Surrogate-model predictions for real and hypothetical materials (not calculations):

With ML-r2SCAN and r2SCAN+rVV10, we obtain for orthorhombic AsMgRa₂Sb in Cmc2₁ an ε_inf of 8.4.
Calculations on amorphous In12Ge24Se64 with ML-r2SCAN meta-GGA (remark: a learned potential made the glass) yield a low-frequency dielectric constant of 11.5.
With ML-r2SCAN meta-GGA, we obtain for cubic Nb₅W₃ in Im3̄m a G of 53 GPa.
Calculations on trigonal CdMnS₂ in P3m1 with ML-r2SCAN+U yield a bulk elastic modulus of 61 GPa.
With ML-r2SCAN with HSE06 band edges, we obtain for YRh₂ on top of ZnO(101̄0) (remark: this method failed a lab check) an electron injection barrier of -0.21 eV.
With ML-r2SCAN+rVV10, we obtain for R32 Ni3Se2(10-11) on Pm-3m Ca3BiAs(110) (remark: this method failed a lab check) an interfacial work of separation of 1.03 J/m^2.
Calculations on non-crystalline FeNiBiZr (atomic ratio Fe:Ni:Bi:Zr = 59:18:15:8) with ML-r2SCAN meta-GGA (remark: a learned potential made the glass; the modulus is about 15% above a fully relaxed glass's) yield an elastic modulus (E) of 91 GPa.
Calculations on Ti–Si–P–O glass (14.6 at.% Ti, 12 at.% Si, 5.8 at.% P and 67.6 at.% O) with ML-r2SCAN with HSE06's shift (remark: a learned potential made the glass; this method failed a lab check) yield an estimated E_Tauc of 4.45 eV.
Calculations on an isolated Mn solute atom in bct In with ML-r2SCAN meta-GGA yield a heat of solution with respect to the pure elemental solute of 0.41 eV.
Calculations on an Al atom occupying a Si lattice site (AlSi) in monoclinic Cu₂HgSeSiTe₃ in Cm with ML-r2SCAN+rVV10 with HSE06 band edges (remark: further charges may be stable) yield a transition level ε(0/−) measured from the VBM of 0.01 eV.
Calculations on Pr7Y2Cd14Cu17 in P6/mmm with ML-r2SCAN meta-GGA (remark: without LO-TO splitting) yield a highest phonon wavenumber at q = 0 (without LO–TO splitting) of 206 1/cm.
Calculations on tetragonal GeN₂Th₂ in I4/mmm with ML-r2SCAN meta-GGA yield an estimated band gap of 0.00 eV.